Machine-learning estimates, not calculations

Formula, Theory, Remark, Ideal work of separation [J/m^2]
c-BN(110)/CdTe(100) interface, ML-predicted r2SCAN+rVV10, -, 0.29
Pd(001) on Mg-ended MgB2(0001) (aluminium diboride structure), ML-predicted r2SCAN+rVV10, "this method has passed no lab check, and failed one on pairs that react", 4.27